# Surrogate-model predictions for possibly hypothetical materials

Calculations on NaSbO3/PbGeO3 on KTa0.25Nb0.75O3(001) with an ML model of a dielectric-dependent hybrid with spin–orbit coupling (remark: this method failed a lab check) yield a hole barrier from the first layer into the second of -1.4 eV.